compound	theory	remark	energy of formation ΔE_f [eV atom⁻¹]
melt-quenched amorphous (Al2O3)0.235(HfO2)0.42(SrO)0.346	ML-r2SCAN+rVV10	a learned potential made the glass	-3.46